Rough figures, taken from calculations and perturbed at random

monoclinic HfO2 in P21/c, single Zr atom replacing Hf in the first coordination shell of Ca at a site normally held by Hf; approximate HSE06; Fermi-level-dependent binding energy at the conduction band's bottom -0.19 eV